Neural-network predictions for possibly hypothetical materials (not first-principles results):

1. Zn2Sn2AsP3 [C2], (100) surface, from the bulk band edges: ML-r²SCAN ionization potential 5.30 eV
2. orthorhombic Tb2SiS [Cmcm]: ML-r²SCAN resistivity at 300 K 37.8 μΩ cm